Within ML-DFT (r2SCAN), a neutral Ge vacancy in Rb2GeF6 (space group P63mc) (Ge-rich) is found to have a defect formation energy of 13.8 eV. amorphous In14Ga7Se79 was studied in ML-r²SCAN+rVV10 (remark: a learned potential made the glass), where its density equals 4.8 g/cm³. Within ML-DFT (r2SCAN), tetragonal MnO6SrTe (space group I-4m2) is found to have a predicted band gap of 2.5 eV. Within an ML model of a learned potential, melt-quenched amorphous Ga–Ge–Si–Te (4 at.% Ga, 38 at.% Ge, 14 at.% Si and 44 at.% Te) is found to have a density of 4.9 g/cm³. Within ML-DFT (r2SCAN), triclinic Co4Fe4Sc3Ti2Y3 (space group P-1) is found to have an energy of formation of -0.1 eV per atom. Within ML-hybrid DFT (HSE06), Be5CdGaNiSbTe7 (space group Cm) is found to have a predicted band gap of 1.0 eV. Within ML-DFT (r2SCAN), orthorhombic AgHf2Pt3Si2Ti (space group Pbam) is found to have a shear modulus of 78 GPa. trigonal BiCsI2Rb2 (space group P-3m1) was studied in ML-r²SCAN+rVV10, where its predicted band gap equals 0.7 eV. Within ML-DFT (r2SCAN), a (001)-oriented surface of tetragonal Fe4Ru7Sn13Sr (space group P-4m2) is found to have a work function of 3.6 eV. Within ML-DFT (r2SCAN), cubic MgOTi3 (space group Pm-3m) is found to have a plasma frequency of 2.7 eV. Vanadium diffusion via vacancies in hexagonal AuCV2 (space group P6_3/mmc) (path: the easiest) was studied in ML-r²SCAN on a learned potential's paths, where its migration barrier equals 2.7 eV. melt-quenched amorphous W0.72Si0.28Ox was studied in ML-r²SCAN+rVV10 (remark: a learned potential made the glass), where its formation energy equals -2.4 eV/atom. Within ML-hybrid DFT (HSE06), melt-quenched amorphous Si–As–Se–S (30 at.% Si, 42 at.% As, 20 at.% Se and 8 at.% S) (remark: a learned potential made the glass) is found to have a predicted gap without tail states of 2.1 eV. a crystalline Ir3RuC4/a-ZrO2 gate stack, interfacial oxygen 4.5 nm⁻² was studied in ML-DFT (r2SCAN) (remark: a learned potential made the glass), where its unrelaxed work of separation equals 3.0 J/m². Within ML-DD-RSH-CAM, Si on Cu's site in Cu2Ga2Se3S (space group C2) (remark: further charges may be stable) is found to have a transition level above valence band (+1/0) of 2.0 eV. Within ML-DFT (r2SCAN), tetragonal Hf3Ir2Mn (space group P4/mmm) is found to have a predicted band gap of 0.0 eV. A (111)-oriented surface of cubic Al2OZn6 (space group Fm-3m) was studied in ML-DFT (r2SCAN), where its surface energy equals 0.5 J/m². Within ML-r²SCAN+U, a (100)-oriented surface of orthorhombic EuO4PrTi (space group Pca2_1) (from the bulk band edges) (remark: 4f levels left out) is found to have an ionization potential of 2.4 eV. Within ML-r²SCAN+rVV10 with HSE06 band edges, the orthorhombic FeSe2(101)/orthorhombic InBr(010) heterointerface is found to have a valence offset (film less substrate) of -0.4 eV. Within ML-r²SCAN+rVV10, melt-quenched amorphous TiMgTaOx (Ti:Mg:Ta = 76:15:9) (remark: a learned potential made the glass) is found to have a density of 4.4 g/cm³. Within ML-hybrid DFT (HSE06), monoclinic CdCl6K2Tl2 (space group C2/m) is found to have a predicted band gap of 4.4 eV. Al0.8125Ga0.1875As/Zn0.6875Cd0.3125S on InP(001) was studied in ML-HSE06 + SOC (remark: this method failed a lab check), where its hole barrier from the first layer into the second equals 1.0 eV. Within ML-DFT (r2SCAN), the dilute limit of Sn doping in fcc Ru is found to have a heat of solution from its element of 0.5 eV. amorphous Sn47In28Sc25 oxide was studied in ML-r²SCAN+rVV10 (remark: a learned potential made the glass), where its Young's modulus equals 125 GPa.